# Estimates from a network trained on simulations for real and hypothetical materials (not first-principles results)

1. β-Al1.25In0.25Ga0.5O3/β-Ga0.5Al1.5O3 heterojunction, coherently strained to (−201)-oriented β-AlGaO3: an ML model of a dielectric-dependent hybrid with spin–orbit coupling (remark: this method failed a lab check) electron barrier from the first layer into the second 0.51 eV
2. LaInO3/KNb0.75Ta0.25O3 heterojunction, coherently strained to (001)-oriented KNbO3: an ML model of a dielectric-dependent hybrid with spin–orbit coupling (remark: this method failed a lab check) electron barrier from the first layer into the second -2.07 eV